A fitted model's guesses for known or invented materials (not simulated directly):

Q: What does ML-DFT-r2SCAN give for SrTiZr2O7 in C2, No. 5?
A: The formation energy from the elements is -3.52 eV/atom.

Q: What does ML-DFT-r2SCAN give for Mg4Zr4B2PdRu12 in Fm-3m?
A: The formation energy from the elements is -0.36 eV/atom.

Q: What does ML-r2SCAN+rVV10 give for K3La3Te2Se4 in P-3m1, No. 164?
A: The formation energy from the elements is -1.97 eV/atom.

Q: What does ML-DFT-r2SCAN give for Li8CaZn4 in I4/mmm?
A: The formation energy from the elements is -0.12 eV/atom.

Q: What does ML-DFT (LDA) give for Li2HfMg6B3C8 in Cm, No. 8?
A: The formation energy from the elements is -0.12 eV/atom.

Task: estimate the ML-DFT-r2SCAN result for LiBaZr2F11 in I4/m, No. 87.
Answer: formation energy from the elements -3.90 eV/atom

Task: estimate the ML-DFT-HSE06 result for CsTlMg2Ge2O6 in P4cc.
Answer: formation energy from the elements -1.86 eV/atom

Q: What does ML-DFT-r2SCAN give for NaRbV2O6 in C2/c, No. 15?
A: The formation energy from the elements is -2.51 eV/atom.